β-TeO<sub>3</sub> (0001) on a trigonal Hf<sub>2</sub>N<sub>2</sub>S (0001) substrate
functional: ML-r2SCAN+rVV10 with HSE06 band edges
valence band lineup (film measured from the substrate): -2.73 eV

Zr<sub>2</sub>Ge<sub>2</sub>As in Amm2, no. 38
functional: ML-PBEsol with spin–orbit coupling
resistivity ρ at 300 K: 28.4 μΩ cm